These calculated values have been blurred a little, so none is exact

We ran approximate HSE06 on the W_Hf-V_O pair in HfZrO4 (space group Pc) (an ordered alloy) and found that its transition level above valence band (+1/0) is 3.68 eV.

When the V_Mg-V_Mg complex in MgO (space group Fm-3m) is calculated with approximate HSE06 (remark: v_Mg–v_Mg(-4) may not be converged), the complex binding energy with E_F at mid-gap is -1.9 eV.

We ran approximate HSE06 on Zr substituting for Al next to a missing Al atom in wurtzite AlN (space group P63mc) and found that its transition level above valence band (+1/0) is 0.55 eV.

We ran approximate r2SCAN on the Br interstitial, q = -1 in rhombohedral YOF (remark: In r2SCAN a form with the displaced host atom further from the guest, or the host further rearranged, lies up to 0.3 eV below the lowest compact form) and found that its migration barrier (within the (0 0 1) plane) is 0.86 eV.

We ran approximate HSE06 on N on the C site paired with a H_i interstitial in diamond (C) and found that its pair binding energy (N_C(0) + H_i(0) → N_C–H_i(0)) is 4.14 eV.

When nitrogen in place of one oxygen atom beside substitutional calcium on the lanthanum sublattice in rhombohedral LaAlO3 (space group R-3c) is calculated with approximate HSE06 (remark: Ca_La–N_O(+6) may not be converged), the binding energy (positive if they attract) (Fermi level at the valence band's top) is 2.14 eV.

We ran approximate HSE06 on Al on Si's site next to N on C's site in 3C-SiC (remark: Al_Si(0) may not be converged) and found that its E_B (neutral) is 2.91 eV.

When a Fe atom occupying a Ga site paired with Sc in place of one Ga atom in wurtzite GaN (space group P63mc) is calculated with approximate HSE06, the charge-neutral pair binding energy is 0.13 eV.

We ran approximate HSE06 on C replacing a Si atom next to an In atom occupying a Si site in Si-I and found that its binding energy (positive if they attract) (Fermi level at the valence band's top) is 0.57 eV.

When the 1NN complex of the Ta_Hf substitutional defect with substitutional Sr on the Hf site in baddeleyite-type HfO2 is calculated with approximate HSE06, the transition level above valence band (-2/-3) is 5.81 eV.

When a single Al atom replacing In next to N at a site normally held by O in bixbyite In2O3 (space group Ia-3) is calculated with approximate HSE06, the thermodynamic 0/-1 level above the valence band is 2.37 eV.

We ran approximate r2SCAN on Ru_Ti bound to a nearest-neighbour Ti vacancy in hcp Ti and found that its migration barrier (in all three dimensions) is 0.44 eV.

When Ca in place of one Al atom next to Ga substituting for Al in sapphire (Al2O3) is calculated with approximate HSE06 (remark: some electrons of Ca_Al–Ga_Al(-3) may be the host's own; some electrons of Ga_Al(-2) may be the host's own), the binding energy for E_F pinned at the conduction band's bottom is -0.38 eV.

When the Sn-on-Ga substitution and one W atom in place of a host In atom on neighbouring sites in InGaZnO4 (space group P2/m) (an ordered alloy) is calculated with approximate HSE06 (remark: Sn_Ga–W_In(+2) can rearrange into a lower defect), the stabilization energy of the pair in Sn_Ga(+1) + W_In(+1) → Sn_Ga–W_In(+2) is -0.14 eV.

We ran approximate HSE06 on the interstitial Ta atom carrying total charge 0 in zinc-blende GaP (unpaired electrons: 1) (remark: The search reached its limit of time before it had tried every likely hop, so a lower path is likelier than usual; If the spin changes on the way, to 3 unpaired electrons, the barrier in r2SCAN could be as low as 1.66 eV; If the spin changes on the way, to 3 unpaired electrons, the barrier in HSE06 could be as low as 1.70 eV) and found that its activation energy for migration (in all three dimensions) is 1.82 eV.

When the Be_Ga-V_Sb complex in zinc-blende GaSb (space group F-43m) is calculated with approximate HSE06 (remark: v_Sb can rearrange into a lower defect), the binding energy of the +2 complex is 0.18 eV.

We ran approximate HSE06 on the N_P-N_P complex in ZB InP and found that its binding energy (positive if they attract) (between neutral defects) is -0.06 eV.

We ran approximate HSE06 on a complex of Nb on the Zr sublattice and the F_O substitutional defect at nearest-neighbour separation in monoclinic ZrO2 and found that its binding energy (positive if they attract) (between neutral defects) is 0.85 eV.

When interstitial Mn diffusion in BN (space group P63/mmc) (hexagonal, charge +2, unpaired electrons: 5) is calculated with approximate r2SCAN, the activation energy for migration (within the (0 0 1) plane) is 0.17 eV.

When Be on Ga's site next to Fe on Ga's site in monoclinic Ga2O3 is calculated with approximate HSE06, the binding energy (positive if they attract) (Be_Ga(0) + Fe_Ga(+1) → Be_Ga–Fe_Ga(+1)) is 0.71 eV.

When N occupying one O site paired with Y on the Hf sublattice at nearest-neighbour distance in zircon-type HfSiO4 is calculated with approximate HSE06, the E_C − ε(0/-1) is 4.81 eV.

When Ga occupying one Sn site adjacent to a single Zn atom replacing Sn in rutile SnO2 is calculated with approximate HSE06, the binding energy for Ga_Sn(-1) + Zn_Sn(-2) → Ga_Sn–Zn_Sn(-3) is -0.35 eV.

When the first-neighbour pair formed by N substituting for O and substitutional B on the Si site in low quartz (SiO2) is calculated with approximate HSE06, the binding energy for B_Si(0) + N_O(+1) → B_Si–N_O(+1) is 2.92 eV.

We ran approximate HSE06 on O at a site normally held by N directly beside Al on the Si sublattice in beta-Si3N4 and found that its Fermi-level-dependent binding energy at the valence band's top is 0.58 eV.